ML estimates for real and hypothetical materials (not calculations).

The cobalt–silver anti-site defect pair in Ag2Co (space group I4/mcm, #140) (charge: 0) was studied in ML-r2SCAN, where its defect formation energy E_form of a closely spaced antisite pair equals 0.46 eV.